Predictions of a model fitted to DFT for known or invented materials (not simulated directly):

Sc3Zr2Ni4 (C2/m); ML-r2SCAN; formation energy -0.4 eV/atom